Within ML-r2SCAN+U+rVV10, C6H18Cl3InO3S3 [No. 2] is found to have a mean electron effective mass of 3.1 m_e.
Within ML-r2SCAN+rVV10, the P212121 ZnO2H2(001)/Cmce P(010) interface (remark: this method failed a lab check) is found to have a work of separation of 0.43 J/m².
The Y_Sc + Sc_Y antisite pair in Sc2FeYO6 [No. 73] (charge: 0) was studied in ML-r2SCAN+rVV10, where its energy to exchange two nearby atoms equals -0.06 eV.
Within ML-r2SCAN+rVV10 with HSE06 band edges, a hydrogen interstitial defect in boron monoselenide [No. 166] (remark: further charges may be stable) is found to have a transition level above valence band (+1/0) of 1.09 eV.
Within ML-GGA-PBEsol, the (013) surface of HoZrMg [Pnma] is found to have a surface energy of 1.26 J/m2.
Within ML-r²SCAN, (Tm,U)O_x-inserted amorphous SiO2/HfO2 at a cation dose of 3.6×10¹⁴ cm⁻² (50% Tm, 50% U) (remark: a learned potential made the glass; this method failed a lab check; the HfO2 is largely crystalline) is found to have a threshold shift of -0.113 V.
Within ML-r2SCAN+rVV10, CdNaK2Br5 [No. 36] is found to have a mean electron effective mass of 0.44 m_e.
Within ML-r²SCAN, Pd and V on each other's sites in Y4Nb6V3In12Pd4 [P-3] (charge: 0) is found to have an energy to exchange two nearby atoms of 0.60 eV.
Within ML-r²SCAN, the (101) surface of GaLaLi2S4 [No. 121] is found to have a surface energy of 0.64 J/m2.
bismuth stannate [No. 227] was studied in ML-PBE0, where its electronic permittivity equals 5.04.
Sc5ZrTa4 [P4/mmm] was studied in ML-GGA-PBEsol, where its shear modulus equals 37.0 GPa.
The (110) surface of Sn3MgSc2 [No. 15] was studied in ML-r²SCAN, where its surface energy equals 0.82 J/m2.